Machine-learning estimates, not calculations

When Ga on As's site next to Mg on Ga's site in zinc-blende GaAs is calculated with ML-predicted HSE06, the binding energy (positive if they attract) (Ga_As(+1) + Mg_Ga(-1) + h⁺ → Ga_As–Mg_Ga(+1)) is 0.84 eV.
We ran surrogate HSE06 on F at an interstitial site in the first coordination shell of Li at an interstitial site in h-BN and found that its stabilization energy of the pair in F_i(-1) + Li_i(+1) → F_i–Li_i(0) is 1.85 eV.